These calculated values have been blurred a little, so none is exact.

The approximate dielectric-dependent hybrid with spin–orbit coupling data give the barrier height for holes going from the first layer to the second layer for LaAl0.25Sc0.75O3/KTaO3 on SrTiO3(001) as 0.10 eV.
Based on approximate HSE06 with spin–orbit coupling, the barrier height for holes going from the first layer to the second layer for Al0.0625Ga0.9375P0.5Sb0.5/Ge on GaAs(110) is estimated at about -0.01 eV.
For a Ge/AlxGa1−xAs (x = 0.375) heterostructure, coherently strained to (110)-oriented Al0.375Ga0.625As, the approximate HSE06 with spin–orbit coupling barrier height for holes going from the first layer to the second layer is about 0.56 eV.
Approximate HSE06 with spin–orbit coupling puts the barrier height for holes going from the first layer to the second layer for an In0.3125Al0.4375Ga0.25N/InxAl1−xN (x = 0.3125) heterostructure, coherently strained to (10−10)-oriented Mg0.25Zn0.75O (remark: this method failed a lab check: barrier for holes) at 0.3 eV.
Within approximate HSE06 with spin–orbit coupling, the barrier height for holes going from the first layer to the second layer for an In0.1875Ga0.8125As0.3125P0.6875/Al0.625Ga0.375As0.25P0.75 heterostructure, coherently strained to (001)-oriented GaAs comes to 0.3 eV.
Density functional theory with approximate HSE06 with spin–orbit coupling puts the barrier height for holes going from the first layer to the second layer for a CdS/ZnxCd1−xSe (x = 0.6875) heterostructure, coherently strained to (001)-oriented Zn0.6875Cd0.3125Se at about -0.37 eV.
The approximate HSE06 with spin–orbit coupling functional places the barrier height for holes going from the first layer to the second layer for an AlAs/AlxGa1−xAs (x = 0.3125) heterostructure, coherently strained to (110)-oriented GaAs at -0.22 eV.
When a GaSb/In0.4375Ga0.5625As0.125Sb0.875 heterostructure, coherently strained to (110)-oriented GaSb is treated with approximate HSE06 with spin–orbit coupling, the barrier height for holes going from the first layer to the second layer is -0.19 eV.
Q: What is the approximate dielectric-dependent hybrid with spin–orbit coupling barrier height for holes going from the first layer to the second layer for a β-Al1.5In0.25Ga0.25O3/β-(AlxGa1−x)2O3 (x = 0.625) heterostructure, coherently strained to (001)-oriented β-Al1.25Ga0.75O3 (remark: this method failed a lab check: barrier for holes)? A: 0.04 eV.
Note on CaTiO3/LaGaO3 on LaAlO3(001): barrier height for holes going from the first layer to the second layer with approximate dielectric-dependent hybrid with spin–orbit coupling is about 0.17 eV.
Using approximate HSE06 with spin–orbit coupling, we find that the barrier height for holes going from the first layer to the second layer for an In0.1875Ga0.8125As0.6875P0.3125/GaAs1−xPx (x = 0.125) heterostructure, coherently strained to (001)-oriented GaAs is about -0.19 eV.
